Machine-learning estimates, not calculations

estimated HSE06 run on cubic ZnS, P occupying one S site as a nearest neighbour of a single As atom replacing Zn finished: energy lowering upon pairing, As_Zn(-1) + P_S(-1) → As_Zn–P_S(-2) = -0.07 eV
ML-predicted HSE06 run on InGaZnO4 (P2/m), Ge on Zn's site next to Mg on Zn's site, an ordered alloy finished: fixed-charge binding energy for Ge_Zn(+2) + Mg_Zn(0) → Ge_Zn–Mg_Zn(+2) = 0.01 eV
estimated HSE06 run on AlN, aluminum vacancy next to vanadium in an interstitial position finished: binding energy (energy released on pairing) for V(Al)⁰ + vanadiumᵢ⁺² → (V(Al)–vanadiumᵢ)⁺² = 4.62 eV
ML-HSE06 run on zinc-blende GaP (F-43m), single Ba atom replacing Ga and Zn on the Ga sublattice side by side finished: binding energy (positive if they attract) (Ba_Ga(-1) + Zn_Ga(-1) → Ba_Ga–Zn_Ga(-2)) = -0.24 eV